# Estimates from a network trained on simulations for materials that may not exist (not simulated directly)

When La₂RuTmY in P3m1 is calculated with ML-DFT-r2SCAN, the R_min at the reflectivity dip is 49.2 %.
We ran ML-DFT-r2SCAN on CaInRu₄ in F4̄3m and found that its R_min at the reflectivity dip is 62.4 %.